Estimates, from a fitted model

# ML-estimated high-frequency dielectric constant; ML-estimated polycrystalline bulk modulus [GPa]; ML-estimated volume per atom [Å³/atom]
NaHCl2, 2.3, 15.1, 21.2
Si0.9P0.1, 12, 89, 19.67
Y0.6La0.4N, 9, 147, 16.09
RbSnH5, 3.3, 10.0, 16.92
Zn2Si, 16, 77, 17.36
Ca3NaZn7Sb7, 13, 46.5, 25.4
GeP2S6, 5.2, 14.3, 24.5
BaTbAlO4, 3.6, 118, 14.56
K3RbCr2O8, 3.0, 27.9, 17.25
Ga2NiSe4 [Fd-3m], 8, 41.3, 22.2
KAlS2, 3.6, 26.9, 25.1
CaTa2Pb3O9 [Pm-3m, No. 221], 5.6, 98, 14.22
Eu0.9Ba0.1Te, 6.7, 38.6, 36.0
Nd2MnCoTe6, 15, 49.8, 26.9
Rb0.97K0.03FeMo2O8, 3.6, 29.6, 17.25
NaAlS2, 3.8, 34.1, 22.0